# ML estimates (not first-principles results)

amorphous Se-Te-As (44 at.% Te and 11 at.% As, balance Se)
functional: ML-r²SCAN+rVV10
remark: a learned potential made the glass
density: 5.07 g/cm³

YNi2As4 (I4/mmm)
functional: ML-r²SCAN
estimated band gap: 0.00 eV

BaSn0.5Ti0.5O3/YLuO3 on Ba0.5Pb0.5Hf0.75Sn0.25O3(001)
functional: an ML model of a dielectric-dependent hybrid+SOC
remark: this method failed a lab check
hole barrier from the first layer into the second: -0.44 eV

AuScSnTe$_{3}$ (023) (Cmcm)
functional: ML-r²SCAN
surface energy: 0.24 J/m²

barium calcium tungstate (C2/m)
functional: ML-r²SCAN
bulk modulus: 125 GPa

Sn$_{8}$Ru$_{3}$SbTe$_{2}$ (Pm)
functional: ML-HSE
estimated band gap: 0.00 eV

HfZr$_{3}$S$_{8}$ (10-17) (R-3m), from the bulk band edges
functional: ML-r²SCAN+rVV10
ionization potential: 6.39 eV

ZrRuN (20-21) (P-62m)
functional: ML-GGA-PBEsol
work function: 3.80 eV

ScTaCe$_{2}$ (001) (Amm2)
functional: ML-GGA-PBEsol
surface energy: 1.08 J/m²

Nb$_{24}$Co$_{2}$MoC$_{9}$S$_{18}$ (P-31m)
functional: ML-r²SCAN
resistivity at 300 K: 123 μΩ cm

Mg5TiNi4Sn3Pt4 (I4/mmm)
functional: ML-r²SCAN
estimated band gap: 0.00 eV

largely disordered Lu/a-HfO$_{2}$, with 7 interfacial O atoms per nm²
functional: ML-r²SCAN
remark: a learned potential made the glass
unrelaxed work of separation: 4.39 J/m²

amorphous Si64Al22Ta14 oxynitride with 23% N
functional: ML-HSE
remark: a learned potential made the glass
estimated gap with tail states: 3.84 eV

La(OH)Se (P2$_{1}$/m), V$_\text{O}$ migration, ion charge: -2, path: the easiest
functional: ML-HSE06 on a learned potential's paths
migration barrier: 0.76 eV

largely disordered LaV on amorphous Al2O3 with 2 O/nm² between them
functional: ML-r²SCAN
remark: a learned potential made the glass
unrelaxed work of separation: 3.45 J/m²

LiPaN$_{2}$ (I4$_{1}$/amd)
functional: ML-r²SCAN
mean electron mass: 3.4 electron masses